Estimated by a model fitted to DFT

1. Y5Si3 (0001) (P63/mcm) grown on CdSe (10-10) (P63mc): estimated r2SCAN+rVV10 (remark: this method failed a lab check: work of separation) work of separation 1.9 J/m²
2. CaTiO3 (010) (Pnma) grown on HoN (100) (Fm-3m): estimated r2SCAN+rVV10 work of separation 1.72 J/m²
3. P63/mmc CuS(0001) on Fm-3m KBr(100): estimated r2SCAN+rVV10 (remark: this method failed a lab check: work of separation) work of separation 0.37 J/m²
4. Pd (110) (Fm-3m) grown on V3B4 (001) (Immm): estimated r2SCAN+rVV10 work of separation 4.56 J/m²
5. P63/mmc MnBi(10-10) on R-3m CuInO2(01-12): estimated r2SCAN+rVV10 (remark: this method failed a lab check: work of separation) work of separation 1.05 J/m²
6. MoC (11-20) (P-6m2) grown on GeSb2Te4 (0001) (R-3m): estimated r2SCAN+rVV10 (remark: this method failed a lab check: work of separation) work of separation 1.24 J/m²
7. P63mc MoN(10-10) on Pm-3m ThTe(110): estimated r2SCAN+rVV10 work of separation 2.99 J/m²
8. NiAl (110) (Pm-3m) grown on KMgH3 (110) (Pm-3m): estimated r2SCAN+rVV10 (remark: this method failed a lab check: work of separation) work of separation 1.31 J/m²
9. P63/mmc Ta3AlC2(0001) on Fm-3m NdSe(100): estimated r2SCAN+rVV10 work of separation 2.12 J/m²
10. P4/mmm FePd(101) on P63/mmc BaNiO3(10-10): estimated r2SCAN+rVV10 (remark: this method failed a lab check: work of separation) work of separation 1.34 J/m²
11. Pm-3m TiRu(110) on Fd-3m LuRh2(110): estimated r2SCAN+rVV10 work of separation 4.68 J/m²
12. Pt3Te4 (0001) (R-3m) grown on Nb2B3 (010) (Cmcm): estimated r2SCAN+rVV10 work of separation 2.3 J/m²
13. ThCl4 (101) (I41/amd) grown on SiO2 (001) (P41212): estimated r2SCAN+rVV10 work of separation 1.18 J/m²
14. I-43d Sc4C3(100) on Pa-3 MgTe2(100): estimated r2SCAN+rVV10 work of separation 2.29 J/m²
15. Nb (110) (Im-3m) grown on CuGaTe2 (110) (I-42d): estimated r2SCAN+rVV10 (remark: this method failed a lab check: work of separation) work of separation 2.31 J/m²
16. NiGe (001) (Pnma) grown on Pt2Ge (10-10) (P-62m): estimated r2SCAN+rVV10 work of separation 2.81 J/m²
17. W5Si3 (100) (I4/mcm) grown on Nb3B4 (001) (Immm): estimated r2SCAN+rVV10 work of separation 3.04 J/m²
18. Ta2AlC (0001) (P63/mmc) grown on CoGa (110) (Pm-3m): estimated r2SCAN+rVV10 work of separation 4.73 J/m²
19. I4/mmm MoSi2(001) on Im-3m V(110): estimated r2SCAN+rVV10 work of separation 4.71 J/m²
20. Ta2C (0001) (P-3m1) grown on ScRh3 (111) (Pm-3m): estimated r2SCAN+rVV10 work of separation 5.34 J/m²
21. AlF3 (10−10)–Mg (0001) interface: estimated r2SCAN+rVV10 (remark: this method failed a lab check: a work of adhesion's change between two substrates) work of separation 0.67 J/m²
22. P63/mmc NiSb(10-11) on P63/mcm Zr5Al3C(10-10): estimated r2SCAN+rVV10 work of separation 2.98 J/m²
23. CrB (021) (Cmcm) grown on MgWO4 (010) (P2/c): estimated r2SCAN+rVV10 (remark: this method failed a lab check: work of separation) work of separation 1.82 J/m²
24. La(001) on ReB2(11−20) (rhenium diboride structure): estimated r2SCAN+rVV10 (remark: this method has passed no lab check, and failed one on pairs that react) work of separation 3.5 J/m²
25. SrSnO3 (001)–Ag (111) interface: estimated r2SCAN+rVV10 (remark: this method failed a lab check: a work of adhesion's change between two substrates) work of separation 1.05 J/m²
26. baddeleyite-type HfO2 (111)–Tl (0001) interface: estimated r2SCAN+rVV10 (remark: this method failed a lab check: a work of adhesion's change between two substrates) work of separation 0.5 J/m²
27. In (110) (I4/mmm) grown on Ni3Sn4 (001) (C2/m): estimated r2SCAN+rVV10 work of separation 1.5 J/m²
28. PdGe (101) (Pnma) grown on Ti2C (100) (Fd-3m): estimated r2SCAN+rVV10 work of separation 2.7 J/m²
29. La10Si8O3 (10-10) (P6/mmm) grown on SrPd5 (0001) (P6/mmm): estimated r2SCAN+rVV10 work of separation 3.71 J/m²
30. Cu (110) (Fm-3m) grown on LaRh (001) (Cmcm): estimated r2SCAN+rVV10 work of separation 2.65 J/m²
31. Nb2AlC (0001) (P63/mmc) grown on Mo2C (101) (Pbcn): estimated r2SCAN+rVV10 work of separation 4.94 J/m²
32. Fm-3m YPo(100) on Cmcm ZrSi2(010): estimated r2SCAN+rVV10 work of separation 2.18 J/m²